Values estimated by a neural network for known or invented materials

Calculations on amorphous Ge58La27Mg15 oxynitride with 37% N with an ML model of a learned potential yield a specific mass of 4.79 g/cm3. With an ML model of a learned potential, we obtain for amorphous Mg62Al27Si11 oxide a specific mass of 2.86 g/cm3. With an ML model of a learned potential, we obtain for amorphous As34Ge20Se32Te14 a specific mass of 4.56 g/cm3. Calculations on amorphous Si0.61Sr0.23Sc0.16OxNy (N/(N+O) = 0.32) with an ML model of a learned potential yield a specific mass of 3.30 g/cm3.